Approximate values: calculated results with some random noise added.

Result for Ag migration by the vacancy mechanism in Pt (Fm-3m, fcc, on Pt's site, paired with a vacancy of Pt), approximate DFT (r2SCAN) level, migration barrier (in all three dimensions): 1.45 eV.
The migration barrier (along [1 1 0]) obtained with approximate DFT (r2SCAN) for diffusion of Ge-site Zr via Ge vacancies in rutile GeO2 (P4_2/mnm, tetragonal, -4 charge state) is 2.80 eV.
When Pd interstitial migration in orthorhombic Si2N2O (Cmc2_1, orthorhombic, neutral) is treated with approximate hybrid DFT (HSE06), the migration barrier (along [0 0 1]) is 0.6 eV.
This section concerns Co interstitial migration in garnet Y3Al5O12 (Ia-3d, cubic, +3 charge state, unpaired electrons: 4), whose migration barrier (in all three dimensions) in approximate DFT (r2SCAN) is 1.08 eV.
Note that the approximate hybrid DFT (HSE06) migration barrier (within the (0 0 1) plane) for diffusion of O-site F via O vacancies in tetragonal SnO (P4/nmm, tetragonal, +1 charge state) is 1.67 eV.
System: Cr interstitial migration in wurtzite AlN (P6_3mc, hexagonal, +3 charge state, unpaired electrons: 3); functional: approximate hybrid DFT (HSE06); migration barrier (within the (0 0 1) plane): about 2.2 eV.
With the approximate hybrid DFT (HSE06) functional, the migration barrier (within the (0 0 1) plane) for Au interstitial migration in wurtzite BeO (P6_3mc, hexagonal, +1 charge state) works out to 1.3 eV.
